Values estimated by a neural network for materials that may not exist (not calculations)

Compound  Symmetry  System  Method  Remark  (+/0) defect level above the top of the valence band [eV]
triclinic C12H10Dy2O16  P-1  Br-on-O substitution  ML-r2SCAN+rVV10 with HSE06 band edges  further charges may be stable; 4f levels left out  2.83
Y2O2S  P-3m1  Mn on Y's site  ML-r2SCAN with HSE06 band edges  further charges may be stable  0.88
SrSO4  Fddd  Cl on O's site  ML-r2SCAN with HSE06 band edges  further charges may be stable  3.65
Zn4Cd6Sn3Ge2O20  P-1  interstitial Cd  ML-r2SCAN with HSE06 band edges  further charges may be stable  2.60